crystal; theory; remark; conduction band lineup (second layer measured from the first layer) [eV]
GaAs1−xPx (x = 0.3125)/ZnSe1−xTex (x = 0.25) heterojunction, coherently strained to (001)-oriented In0.5Al0.5P; ML-HSE06 with spin–orbit coupling; this method failed a lab check; 0.06
GaAs0.625Sb0.375/Ge on InAs0.0625P0.9375(001); ML-HSE06 with spin–orbit coupling; this method failed a lab check; -0.18
InxGa1−xP (x = 0.6875)/Si1−xGex (x = 0.21875) heterojunction, coherently strained to (110)-oriented Ge; ML-HSE06 with spin–orbit coupling; this method failed a lab check; -0.30
GaAs/In0.1875Al0.5Ga0.3125As0.375P0.625 heterojunction, coherently strained to (110)-oriented Ge0.875Sn0.125; ML-HSE06 with spin–orbit coupling; this method failed a lab check; 0.43
In0.125Ga0.875As0.25P0.75/Al0.0625Ga0.9375As0.75Sb0.25 heterojunction, coherently strained to (001)-oriented AlAs0.125P0.875; ML-HSE06 with spin–orbit coupling; this method failed a lab check; -0.19
In0.375Ga0.625As0.125Sb0.875/In0.0625Ga0.9375As0.3125Sb0.6875 heterojunction, coherently strained to (001)-oriented GaSb; ML-HSE06 with spin–orbit coupling; this method failed a lab check; -0.11
In0.0625Ga0.9375As0.9375P0.0625/In0.1875Al0.1875Ga0.625P heterojunction, coherently strained to (001)-oriented GaAs; ML-HSE06 with spin–orbit coupling; this method failed a lab check; 0.19
Al0.875Ga0.125P0.1875Sb0.8125/Hg0.4375Zn0.25Mg0.3125S0.3125Se0.6875 on InP(001); ML-HSE06 with spin–orbit coupling; this method failed a lab check; -0.98
In0.375Ga0.625As0.0625Sb0.9375/In0.4375Al0.5625As0.125Sb0.875 on MgSe0.375Te0.625(001); ML-HSE06 with spin–orbit coupling; this method failed a lab check; 0.55
InxGa1−xAs (x = 0.875)/ZnS1−xSex (x = 0.625) heterojunction, coherently strained to (001)-oriented In0.0625Al0.9375As; ML-HSE06 with spin–orbit coupling; this method failed a lab check; 0.79
InxAl1−xSb (x = 0.5)/In0.625Al0.375As0.75Sb0.25 heterojunction, coherently strained to (001)-oriented GaSb; ML-HSE06 with spin–orbit coupling; this method failed a lab check; -0.78
InxAl1−xAs (x = 0.875)/AlAs1−xSbx (x = 0.75) heterojunction, coherently strained to (001)-oriented InP; ML-HSE06 with spin–orbit coupling; this method failed a lab check; 0.89